A neutral Vac_Si center in V₃Si (I-4, tetragonal) (Si-rich) was studied in ML-DFT (r2SCAN), where its formation energy without structural relaxation equals 4.2 eV.
Within ML-DFT (r2SCAN), a neutral Zn vacancy in ZnCu2O3 (Pmmn) (Zn-rich) is found to have a formation energy without structural relaxation of 4.8 eV.
A neutral V_Zr center in ordered Hf₀.₇₅Zr₀.₂₅O₂ (P1, triclinic) (Zr-rich) was studied in ML-DFT (r2SCAN), where its formation energy without structural relaxation equals 19 eV.
A neutral V_Te center in Tl₄TbDy₃Te₈ (Pccn, orthorhombic) (Te-rich) was studied in ML-r2SCAN+rVV10, where its formation energy without structural relaxation equals 3.7 eV.